These calculated values have been blurred a little, so none is exact

When F occupying one O site paired with one O atom in an interstitial position at nearest-neighbour distance in polar orthorhombic HfO2 is calculated with approximate HSE06 (remark: the host may rearrange around F_O–O_i(+2)), the binding energy (positive if they attract) (F_O(+1) + O_i(+1) → F_O–O_i(+2)) is -0.05 eV.